Surrogate-model predictions

A complex of an O vacancy and a Fe atom at an interstitial site in monoclinic HfO2 was studied in estimated HSE06, where its complex binding energy, v_O(+2) + Fe_i(+4) → v_O–Fe_i(+6) equals -1.48 eV.

F at an interstitial site and Ca substituting for Si on neighbouring sites in beta-SiC was studied in ML-estimated HSE06, where its binding energy (positive if they attract) (Ca_Si(0) + F_i(+1) → Ca_Si–F_i(+1)) equals 1.72 eV.

Within surrogate HSE06, an extra, interstitial Cr atom beside S replacing a Si atom in diamond cubic Si in Fd-3m is found to have a binding energy (positive if they attract) (S_Si(+1) + Cr_i(+1) → S_Si–Cr_i(+2)) of 0.43 eV.

Nitrogen on the oxygen site paired with yttrium at an aluminum site in θ-Al2O3 was studied in estimated HSE06, where its binding energy (positive if they attract) (N_O(+2) + Y_Al(0) → N_O–Y_Al(+2)) equals 0.34 eV.

Within surrogate HSE06, F on O's site next to interstitial O in α-quartz SiO2 is found to have a binding energy in the neutral charge state of 4.67 eV.

Within estimated HSE06, Ag replacing a Ge atom next to an Al_Ge substitution in diamond-cubic Ge in Fd-3m is found to have a binding energy for E_F pinned at the conduction band's bottom of -0.03 eV.